A fitted model's guesses for materials that may not exist.

Task: estimate the ML-r²SCAN result for Au₄Sc₃Ga (Pnn2, no. 34).
Answer: volume-normalised absorption cross-section of a small spherical particle in water over 700–1350 nm 5.8 μm²/μm³

Q: What does ML-r²SCAN shifted to the HSE06 gap give for B₂Te₃ (P4̄2₁c, no. 114)?
A: The long-wavelength birefringence is 0.10.

Q: What does ML-r²SCAN+rVV10 shifted to the HSE06 gap give for Rb6Ta3Ag3Te4S8 (P-1)?
A: The direct absorption coefficient at 589 nm is 0 per μm.

Q: What does ML-r²SCAN give for Mn₂Pd₃Ti (P3̄, no. 147)?
A: The reflectivity at 550 nm is 53 %.

Task: estimate the ML-r²SCAN+U result for TmVO₃ (P6₃cm, no. 185).
Answer: effective hole mass parallel to the ab plane 8 m_e

Task: estimate the ML-r²SCAN result for Hf₃Al₆Ge₁₇Ir₁₂ (Pbam, no. 55).
Answer: interband contribution to ε2 at 1.5 eV 17

Task: estimate the ML-r²SCAN result for YZrAgS (P4/nmm, no. 129).
Answer: density 6.2 g cm⁻³

Q: What does ML-r²SCAN+rVV10 give for Ti₉H₉S₃O₅ (P2₁, no. 4)?
A: The density is 3.9 g cm⁻³.

Task: estimate the ML-r²SCAN result for Zr4Fe3Zn16 (Pcc2).
Answer: V/N 15 Å³ per atom

Q: What does ML-r²SCAN give for YAl₂Cu₄ (I4/mmm, no. 139)?
A: The interband contribution to ε2 at 3 eV is 14.

Task: estimate the ML-r²SCAN+U result for SrV3O7 (Pmmn).
Answer: minimum lattice thermal conductivity κ_min 1.0 W/m·K

Task: estimate the ML-r²SCAN result for TaPO₅(101) (Pnma, no. 62).
Answer: estimated E_gap at the surface 2.0 eV

Task: estimate the ML-r²SCAN result for NiMoIr₆ (P4/mmm, no. 123).
Answer: ρλ figure of merit along the worst transport axis 10 ×10⁻¹⁶ Ω m²

Task: estimate the ML-r²SCAN + spin-orbit coupling result for Ca₃ZrO₄Cl₂ (P4̄2₁m, no. 113).
Answer: spin-splitting coefficient αCB 0.062 eV Å

Q: What does ML-r²SCAN+rVV10 shifted to the HSE06 gap give for Fr₂LiAlAs₂ (P1̄, no. 2)?
A: The long-wavelength birefringence is 0.14.

Task: estimate the ML-r²SCAN with HSE06 band edges result for Cu on Mg's site in Mg2P2O7 (C2/m) (in the growth that favours it most) (remark: further charges may be stable).
Answer: defect formation energy at the valence band maximum (q = +1) -0.4 eV